a ScZn<sub>12</sub>/In<sub>2</sub>AsP(001) Schottky junction was studied in ML-DFT (r2SCAN), where its γ<sub>int</sub> equals 0.49 J/m².

a Hf<sub>3</sub>Rh<sub>5</sub>/H-terminated diamond(001) Schottky junction was studied in ML-DFT (r2SCAN), where its γ<sub>int</sub> equals 2.34 J/m².

a TiCu<sub>2</sub>Al/AlGaAs<sub>2</sub>(110) Schottky junction was studied in ML-DFT (r2SCAN), where its γ<sub>int</sub> equals 1.03 J/m².

Within ML-DFT (r2SCAN), a PtCoO<sub>2</sub>/c-BN(001) Schottky junction is found to have a γ<sub>int</sub> of -1.67 J/m².